Estimated by a model fitted to DFT

Task: estimate the ML-predicted r2SCAN+rVV10 result for I4/mmm Ca4As2O(101) with a R3m Ga3PO7(11-20) overlayer.
Answer: ideal work of separation (W_sep) 2.5 J/m²

Task: estimate the ML-predicted r2SCAN+rVV10 result for Immm Ti3B4(001) on P4/mbm Ta3B2(110).
Answer: ideal work of separation (W_sep) 4.3 J/m²

Task: estimate the ML-predicted r2SCAN+rVV10 result for P6/mmm ScB2(10-11) on P63/mmc MnSb(10-11).
Answer: ideal work of separation (W_sep) 2.4 J/m²

Q: What does ML-predicted r2SCAN+rVV10 give for P-43m Cu3VSe4(110) with a F-43m GaP(110) overlayer?
A: The ideal work of separation (W_sep) is 0.9 J/m².

Q: What does ML-predicted r2SCAN+rVV10 give for P6/mmm ZrB2(11-20) with a P-3m1 ZrTe2(0001) overlayer?
A: The ideal work of separation (W_sep) is 1 J/m².

Q: What does ML-predicted r2SCAN+rVV10 give for P-3m1 Ni2In3(0001) on Fm-3m Cs2PbCl6(111) (remark: this method failed a lab check: work of separation)?
A: The ideal work of separation (W_sep) is 1.2 J/m².

Task: estimate the ML-predicted r2SCAN+rVV10 result for Fddd RuAl2(001) with a P-3m1 CaMg2Bi2(0001) overlayer.
Answer: ideal work of separation (W_sep) 1.5 J/m²

Q: What does ML-predicted r2SCAN+rVV10 give for R-3m RbHoO2(10-14) with a Fm-3m MgO(100) overlayer?
A: The ideal work of separation (W_sep) is 0.6 J/m².

Q: What does ML-predicted r2SCAN+rVV10 give for P4/mmm CuAu(101) on I4/mcm Nb5Ge3(211)?
A: The ideal work of separation (W_sep) is 3 J/m².

Q: What does ML-predicted r2SCAN+rVV10 give for Fm-3m PbTe(111) with a Fm-3m Ag(110) overlayer (remark: this method failed a lab check: work of separation)?
A: The ideal work of separation (W_sep) is 0.9 J/m².

Q: What does ML-predicted r2SCAN+rVV10 give for P4_2/mnm MoO2(100) with a P-6m2 TaN(11-20) overlayer?
A: The ideal work of separation (W_sep) is 2.1 J/m².

Q: What does ML-predicted r2SCAN+rVV10 give for P6_3/mmc Re(0001) with a Fm-3m LaH2(111) overlayer?
A: The ideal work of separation (W_sep) is 2.7 J/m².

Q: What does ML-predicted r2SCAN+rVV10 give for I-42m Cu2ZnGeSe4(001) with a Pnma LaLuO3(100) overlayer?
A: The ideal work of separation (W_sep) is 0.8 J/m².

Task: estimate the ML-predicted r2SCAN+rVV10 result for P6/mmm MgB2(10-10) with a Pm-3m RuAl(100) overlayer.
Answer: ideal work of separation (W_sep) 7.5 J/m²

Q: What does ML-predicted r2SCAN+rVV10 give for Fm-3m Co2MnAl(100) with an I4/mcm Cr5B3(001) overlayer?
A: The ideal work of separation (W_sep) is 6.3 J/m².

Q: What does ML-predicted r2SCAN+rVV10 give for F-43m TiCoSb(110) with an I-4 Zr3Te(110) overlayer (remark: this method failed a lab check: work of separation)?
A: The ideal work of separation (W_sep) is 3.6 J/m².

Q: What does ML-predicted r2SCAN+rVV10 give for P63/mmc Pt2B(0001) on Pm-3n Nb3Sn(111)?
A: The ideal work of separation (W_sep) is 3.9 J/m².

Q: What does ML-predicted r2SCAN+rVV10 give for R-3m Bi(0001) with a Fd-3m HfMo2(100) overlayer?
A: The ideal work of separation (W_sep) is 2.3 J/m².

Q: What does ML-predicted r2SCAN+rVV10 give for Im-3m Ta(111) on I4/mmm La2BiO2(103)?
A: The ideal work of separation (W_sep) is 2.1 J/m².

Task: estimate the ML-predicted r2SCAN+rVV10 result for Ia-3 Dy2O3(110) with a R3c BiAlO3(11-20) overlayer.
Answer: ideal work of separation (W_sep) 2.2 J/m²

Task: estimate the ML-predicted r2SCAN+rVV10 result for Fm-3m CeO2(110) with an Im-3m Cs(110) overlayer (remark: this method failed a lab check: work of separation).
Answer: ideal work of separation (W_sep) 0.9 J/m²

Q: What does ML-predicted r2SCAN+rVV10 give for K(110) on O-ended PdCoO2(0001) (delafossite structure) (remark: this method has passed no lab check, and failed one on pairs that react)?
A: The separation work is 2.7 J/m².

Q: What does ML-predicted r2SCAN+rVV10 give for Fdd2 Au2O3(010) with a P6_3/mmc Tc(0001) overlayer (remark: this method failed a lab check: work of separation)?
A: The ideal work of separation (W_sep) is 5.2 J/m².

Task: estimate the ML-predicted r2SCAN+rVV10 result for P6_3/mmc LiNbO2(0001) with a R-3 ZnTiO3(0001) overlayer.
Answer: ideal work of separation (W_sep) 1.8 J/m²